Estimates for ideal, clean interfaces

film of MoC(10-11) (P-6m2) on RuAl(111) (Pm-3m)
functional: surrogate r²SCAN+rVV10
work of separation: 5.14 J/m²

film of HfMo₂(110) (Fd-3m) on Cu₃Al(100) (Pmmn)
functional: surrogate r²SCAN+rVV10
work of separation: 3.76 J/m²

P212121 BaSiO3(001) on P63mc BeO(0001)B
functional: surrogate r²SCAN+rVV10
work of separation: 2.16 J/m²

film of NdZn(100) (Pm-3m) on BaAg₅(11-21) (P6/mmm)
functional: surrogate r²SCAN+rVV10
work of separation: 1.93 J/m²

film of MnPd(001) (P4/mmm) on ScRh₃(110) (Pm-3m)
functional: surrogate r²SCAN+rVV10
work of separation: 4.66 J/m²

film of ScPd₃(110) (Pm-3m) on Ti₂GaC(0001) (P6₃/mmc)
functional: surrogate r²SCAN+rVV10
work of separation: 4.41 J/m²

film of FeNi₃(111) (Pm-3m) on LaS(100) (Fm-3m)
functional: surrogate r²SCAN+rVV10
work of separation: 2.2 J/m²

P63/mmc Zr(0001) on Pnma SrCaGe(001)
functional: surrogate r²SCAN+rVV10
remark: this method failed a lab check: work of separation
work of separation: 1.71 J/m²

Li(110) on Ta3N5(110) (pseudobrookite structure)
functional: surrogate r²SCAN+rVV10
remark: this method failed its lab check
work of separation: 1.67 J/m²

film of Ag(111) (Fm-3m) on HfO₂(110) (Fm-3m)
functional: surrogate r²SCAN+rVV10
remark: this method failed a lab check: work of separation
work of separation: 0.87 J/m²

film of BaAg₂(011) (Imma) on HfGeO₄(112) (I4₁/a)
functional: surrogate r²SCAN+rVV10
remark: this method failed a lab check: work of separation
work of separation: 1.67 J/m²

film of Pd₃Sn(110) (Pm-3m) on Nb₂O₅(001) (C2/c)
functional: surrogate r²SCAN+rVV10
remark: this method failed a lab check: work of separation
work of separation: 0.92 J/m²

R-3m RbTmO2(10-11) on Immm Sr2PdO3(001)
functional: surrogate r²SCAN+rVV10
work of separation: 0.47 J/m²

film of GaSb(110) (F-43m) on BaCu₄S₃(010) (Cmcm)
functional: surrogate r²SCAN+rVV10
work of separation: 0.4 J/m²

film of Sc₂C(0001) (P-3m1) on SrGa₄(101) (I4/mmm)
functional: surrogate r²SCAN+rVV10
work of separation: 2.47 J/m²

Cd(0001)/Mo₂C(101) interface
functional: surrogate r²SCAN+rVV10
remark: this method has passed no lab check, and failed one on pairs that react
work of separation: 2.2 J/m²

Mo(110)/Ta₂B(101) interface
functional: surrogate r²SCAN+rVV10
remark: this method has passed no lab check, and failed one on pairs that react
work of separation: 4.92 J/m²

film of BeSe(110) (F-43m) on Ba₂In₂O₅(100) (Ima2)
functional: surrogate r²SCAN+rVV10
work of separation: 1.45 J/m²

film of CaCl₂(010) (Pnnm) on LiNbO₂(0001) (P6₃/mmc)
functional: surrogate r²SCAN+rVV10
work of separation: 0.29 J/m²

Pm-3m Fe4N(100) on P63/mmc Mg(10-10)
functional: surrogate r²SCAN+rVV10
work of separation: 2.55 J/m²

film of Ta₂N(10-10) (P-31m) on PdF₄(100) (Fdd2)
functional: surrogate r²SCAN+rVV10
remark: this method failed a lab check: work of separation
work of separation: 6.33 J/m²

Im-3m W(100) on Pnma Cr3C(010)
functional: surrogate r²SCAN+rVV10
work of separation: 6.52 J/m²

film of CuCrO₂(1-102) (R-3m) on Pb₂ZrTiO₆(110) (I4mm) [perovskite (100)]
functional: surrogate r²SCAN+rVV10
work of separation: 1.73 J/m²

film of Nb₃Au(100) (Pm-3n) on BN(100) (F-43m)
functional: surrogate r²SCAN+rVV10
remark: this method failed a lab check: work of separation
work of separation: 4.43 J/m²

film of Hf₅Si₃(10-10) (P6₃/mcm) on CoPt(101) (P4/mmm)
functional: surrogate r²SCAN+rVV10
work of separation: 4.52 J/m²

Fm-3m Cu(110) on R-3c AlF3(01-12)
functional: surrogate r²SCAN+rVV10
remark: this method failed a lab check: work of separation
work of separation: 0.44 J/m²

P4/mmm MnIr(112) on C2/m SrBi2O4(100)
functional: surrogate r²SCAN+rVV10
remark: this method failed a lab check: work of separation
work of separation: 1.24 J/m²

film of Be(10-10) (P6₃/mmc) on CuSe₂(010) (Pnnm)
functional: surrogate r²SCAN+rVV10
work of separation: 1.43 J/m²

film of PrMg₂(110) (Fd-3m) on TaB₂(10-11) (P6/mmm)
functional: surrogate r²SCAN+rVV10
work of separation: 2.73 J/m²

film of Cu(110) (Fm-3m) on MnAs(10-11) (P6₃/mmc)
functional: surrogate r²SCAN+rVV10
work of separation: 2.34 J/m²

film of ThIr₅(0001) (P6/mmm) on Cu₃Al(100) (Pmmn)
functional: surrogate r²SCAN+rVV10
work of separation: 4.6 J/m²

film of TmMg(100) (Pm-3m) on BaSe(100) (Fm-3m)
functional: surrogate r²SCAN+rVV10
remark: this method failed a lab check: work of separation
work of separation: 0.88 J/m²